Neural-network predictions for real and hypothetical materials (not first-principles results)

When V_Ba migration in Ba3TeO6 (space group P2_1/c) (ion charge: 2, path: the easiest) is calculated with ML-r2SCAN on a learned potential's paths, the diffusion barrier is 1.21 eV.